| Compound | Space group | Theory | Vibrational free energy F<sub>vib</sub> at T = 1000 K [meV atom⁻¹] |
|---|---|---|---|
| tetragonal MgVSb | P4/nmm, tetragonal | ML-r²SCAN | -373 |